Pm-3m TaIr3(110) on Pm-3m SrTiO3(100)
functional: ML-r2SCAN+rVV10
remark: this method failed a lab check
work of separation: 2.75 J/m²

NiZr3S6 (space group F-43m)
functional: ML-hybrid DFT (HSE06)
predicted band gap: 0.72 eV

Li1 Nb1 O3 (space group Fm-3)
functional: ML-r2SCANh
electronic permittivity: 4.65

Cu1 Sc4 Zn2 (space group I4/mmm)
functional: ML-r2SCAN, quasi-harmonic to first order
mean linear thermal expansion at 300 K by r2SCAN: 12.7 10⁻⁶/K

As4 S4 (space group I-42m)
functional: ML-r2SCAN+rVV10
predicted band gap: 1.86 eV

MgSnAs2 (space group I-42d)
functional: ML-r2SCAN+rVV10
mean lattice thermal conductivity with one isotope of each element at 300 K by the Boltzmann equation in r2SCAN: 13.6 W/(m K)

Ba6 Ca6 K1 Pt5 (space group Amm2)
functional: ML-r2SCAN+rVV10
formation energy: -0.57 eV per atom

Ca3Y6Zn6Ag4 (space group P3m1)
functional: ML-DFT (r2SCAN)
plasma frequency: 2.46 eV

Pt1 S2 (space group P-6m2), (21-31) surface
functional: an ML model of the study of adsorption in HSE06 (starting from r2SCAN's structures)
adsorption energy of CO by HSE06: -0.99 eV

Cd4SSe3 (space group Pmm2)
functional: ML-r2SCAN+rVV10
shear modulus: 14.8 GPa

GaSb/In0.75Al0.125Ga0.125As0.75Sb0.25 heterostructure grown on InP(001)
functional: ML-HSE06 with spin–orbit coupling
remark: this method failed a lab check
hole barrier from the first layer into the second: 0.51 eV

Nb1 Te4 W1 (space group Cmmm)
functional: ML-r2SCAN+rVV10
formation energy: -0.26 eV per atom

1L-Sb2Te3 contacted by Bi(01-12)
functional: ML-r2SCAN+rVV10
unrelaxed work of separation: 0.36 J/m²

CaTe(100) (Fm-3m)/ZrPtGe(101) (Pnma) interface
functional: ML-r2SCAN+rVV10
remark: this method failed a lab check
work of separation: 1.31 J/m²

Al1 Cu1 O2 (space group P4_12_12)
functional: ML-hybrid DFT (HSE06)
remark: without LO-TO splitting
highest zone-center phonon: 915 cm⁻¹

Cu8 S6 Si1 (space group Pmn2_1)
functional: ML-DFT (r2SCAN)
predicted band gap: 1.15 eV